Rough figures, taken from calculations and perturbed at random

Q: What does approximate hybrid DFT (HSE06) give for the (Ti_Hf + N_O) complex in ferroelectric orthorhombic HfO2 (remark: some electrons of N_O–Ti_Hf(-6) may be the host's own; N_O–Ti_Hf(-6) may not be converged)?
A: The trap level Et − Ev (−5/−6) is 5.7 eV.

Q: What does approximate hybrid DFT (HSE06) give for F on N's site next to In on Ga's site in wurtzite GaN (P63mc)?
A: The trap level Et − Ev (+2/0) is 2.37 eV.

Task: estimate the approximate hybrid DFT (HSE06) result for the (La_Zr + F_O) complex in monoclinic ZrO2 (P2_1/c) (remark: at or just beyond a band edge in HSE06).
Answer: trap level Et − Ev (0/−2) 5.45 eV

Q: What does approximate hybrid DFT (HSE06) give for the (Vac_O + Ta_Hf) complex in ordered Hf0.5Zr0.5O2 (Pc) (alloy in an ordered configuration)?
A: The trap level Et − Ev (−2/−3) is 5.13 eV.

Q: What does approximate hybrid DFT (HSE06) give for In on Sn's site next to Nb on Sn's site in rutile SnO2 (P42/mnm)?
A: The trap level Et − Ev (+1/0) is 0.79 eV.

Task: estimate the approximate hybrid DFT (HSE06) result for Ga on P's site in zinc-blende InP (F-43m).
Answer: trap level Et − Ev (0/−1) 0.91 eV

Q: What does approximate hybrid DFT (HSE06) give for the (H_i + S_O) complex in β-Ga2O3 (C2/m) (remark: at or just beyond a band edge in HSE06)?
A: The trap level Et − Ev (+1/−1) is 4.66 eV.

Task: estimate the approximate hybrid DFT (HSE06) result for the (C_i + Pt_Si) complex in diamond cubic Si (remark: Pt_Si–C_i(0) can rearrange into a lower defect; the host may rearrange around Pt_Si–C_i(0); Pt_Si–C_i can rearrange into a lower defect).
Answer: trap level Et − Ev (+1/0) 0.22 eV

Q: What does approximate hybrid DFT (HSE06) give for the (O_i + C_Si) complex in low quartz (SiO2) (remark: the host may rearrange around C_Si–O_i(+2))?
A: The trap level Et − Ev (+2/+1) is 0.91 eV.

Q: What does approximate hybrid DFT (HSE06) give for the (H_i + Ge_La) complex in hexagonal La2O3 (remark: the host may rearrange around Ge_La–H_i(-2); some electrons of Ge_La–H_i(-3) may be the host's own; the host may rearrange around Ge_La–H_i(-3))?
A: The trap level Et − Ev (−2/−3) is 4.6 eV.

Task: estimate the approximate hybrid DFT (HSE06) result for the (Vac_O + Sc_Mg) complex in MgO (magnesium oxide) (Fm-3m).
Answer: trap level Et − Ev (+1/0) 5.87 eV

Q: What does approximate hybrid DFT (HSE06) give for the (Mg_Si + C_Si) complex in β-Si3N4 (P6_3/m) (remark: the host may rearrange around C_Si–Mg_Si(+1))?
A: The trap level Et − Ev (+1/0) is 0.25 eV.

Q: What does approximate hybrid DFT (HSE06) give for the (Vac_O + F_O) complex in c-In2O3?
A: The trap level Et − Ev (+2/+1) is 1.82 eV.

Task: estimate the approximate hybrid DFT (HSE06) result for the (O_C + Mg_C) complex in C (Fd-3m).
Answer: trap level Et − Ev (−1/−2) 4.17 eV

Q: What does approximate hybrid DFT (HSE06) give for the (Si_Y + Hf_Y) complex in cubic Y2O3 (Ia-3)?
A: The trap level Et − Ev (+3/+2) is 0.03 eV.

Task: estimate the approximate hybrid DFT (HSE06) result for the (H_i + Vac_B) complex in c-BN.
Answer: trap level Et − Ev (+1/0) 0.52 eV

Task: estimate the approximate hybrid DFT (HSE06) result for the (O_i + S_Ge) complex in Ge-I.
Answer: trap level Et − Ev (+2/+1) 0.13 eV

Q: What does approximate hybrid DFT (HSE06) give for the (La_Zr + Al_Si) complex in zircon (ZrSiO4) (remark: the host may rearrange around Al_Si–La_Zr(+1))?
A: The trap level Et − Ev (+1/−1) is 0.98 eV.

Q: What does approximate hybrid DFT (HSE06) give for the (Si_Sc + Si_Sc) complex in bixbyite Sc2O3?
A: The trap level Et − Ev (+3/+2) is 0.61 eV.

Task: estimate the approximate hybrid DFT (HSE06) result for Vac_Ga in zinc-blende GaP (remark: v_Ga can rearrange into a lower defect).
Answer: trap level Et − Ev (−1/−2) 0.82 eV

Q: What does approximate hybrid DFT (HSE06) give for the (N_O + Al_Ge) complex in alpha-quartz GeO2 (P3_121) (remark: Al_Ge–N_O(+2) has rearranged away from the named sites; the host may rearrange around Al_Ge–N_O(+2))?
A: The trap level Et − Ev (+2/+1) is 1.3 eV.

Q: What does approximate hybrid DFT (HSE06) give for the (N_O + F_O) complex in InGaZnO4 (indium gallium zinc oxide) (P2/m) (alloy in an ordered configuration)?
A: The trap level Et − Ev (+1/0) is 1.5 eV.

Task: estimate the approximate hybrid DFT (HSE06) result for B_C in 3C-SiC.
Answer: trap level Et − Ev (+1/0) 0 eV

Q: What does approximate hybrid DFT (HSE06) give for Ga on Al's site next to N on O's site in θ-Al2O3 (C2/m)?
A: The trap level Et − Ev (0/−1) is 2.89 eV.